Approximate values from a learned model for real and hypothetical materials

At the ML-r2SCAN+rVV10 level, OsAl2(110)/Li2CN2(101) shows an interface dipole barrier of 1.9 eV.
At the ML-r2SCAN+U level, SrMg30NiO32 (P4/mmm) shows a κ_min of 2.6 W/m·K.